PdPt15Ga4 (P4/mmm) was studied in ML-r²SCAN, where its ε2 at 1.25 eV excluding the intraband (Drude) term equals 37.
NiAl₅ (Pmma, orthorhombic) was studied in ML-r²SCAN, where its ε2 at 1.25 eV excluding the intraband (Drude) term equals 55.
Within ML-r²SCAN, Pt₂HfSn (Cmcm, orthorhombic) is found to have an ε2 at 1.25 eV excluding the intraband (Drude) term of 23.
Within ML-r²SCAN, VNi₂In₈ (C2/m, monoclinic) is found to have an ε2 at 1.25 eV excluding the intraband (Drude) term of 47.
Within ML-r²SCAN, Y₄Cu₂N (Fd-3m, cubic) is found to have an ε2 at 1.25 eV excluding the intraband (Drude) term of 20.
Within ML-r²SCAN, Ba4Sr4Hf3Zn8 (P-3m1) is found to have an ε2 at 1.25 eV excluding the intraband (Drude) term of 22.
YPtB (P-6m2, hexagonal) was studied in ML-r²SCAN, where its ε2 at 1.25 eV excluding the intraband (Drude) term equals 23.
Within ML-r²SCAN, Pd₆Ag₅S (Immm, orthorhombic) is found to have an ε2 at 1.25 eV excluding the intraband (Drude) term of 30.
Within ML-r²SCAN, YCuPb (P63/mmc) is found to have an ε2 at 1.25 eV excluding the intraband (Drude) term of 32.
Within ML-r²SCAN, Sc₃SbS₂ (P-3m1, trigonal) is found to have an ε2 at 1.25 eV excluding the intraband (Drude) term of 13.
Sc2GeAl (Pmma) was studied in ML-r²SCAN, where its ε2 at 1.25 eV excluding the intraband (Drude) term equals 24.
CeMnSi₂ (Cmcm, orthorhombic) was studied in ML-r²SCAN, where its ε2 at 1.25 eV excluding the intraband (Drude) term equals 27.
Within ML-r²SCAN, Ca2TcIrN2 (Pmmm) is found to have an ε2 at 1.25 eV excluding the intraband (Drude) term of 13.
Within ML-r²SCAN, Y₂Mg₁₂Al₄Ag (P4/mmm, tetragonal) is found to have an ε2 at 1.25 eV excluding the intraband (Drude) term of 47.
Within ML-r²SCAN, W₅SiY₂ (I4/mcm, tetragonal) is found to have an ε2 at 1.25 eV excluding the intraband (Drude) term of 35.
La₈GeBi₃Te₄ (R-3m, rhombohedral) was studied in ML-r2SCAN+rVV10, where its ε2 at 1.25 eV excluding the intraband (Drude) term equals 1.7.
CaAu₈In₄ (C2/m, monoclinic) was studied in ML-r²SCAN, where its ε2 at 1.25 eV excluding the intraband (Drude) term equals 39.
LaIr₂ (P6₃/mmc, hexagonal) was studied in ML-r²SCAN, where its ε2 at 1.25 eV excluding the intraband (Drude) term equals 48.
Within ML-r²SCAN, Mg₄Sc (I4/mmm, tetragonal) is found to have an ε2 at 1.25 eV excluding the intraband (Drude) term of 45.
KNi₃Ag₄F₁₃ (Fd-3m, cubic) was studied in ML-r2SCAN+U, where its ε2 at 1.25 eV excluding the intraband (Drude) term equals 0.9.
Y₃Ca₅ (Cmcm, orthorhombic) was studied in ML-r²SCAN, where its ε2 at 1.25 eV excluding the intraband (Drude) term equals 21.
Zr5MoC6 (C2/m) was studied in ML-r²SCAN, where its ε2 at 1.25 eV excluding the intraband (Drude) term equals 17.
BaW8 (P6/mmm) was studied in ML-r²SCAN, where its ε2 at 1.25 eV excluding the intraband (Drude) term equals 30.
Within ML-r²SCAN, Co2Pt2GeSi (P4mm) is found to have an ε2 at 1.25 eV excluding the intraband (Drude) term of 24.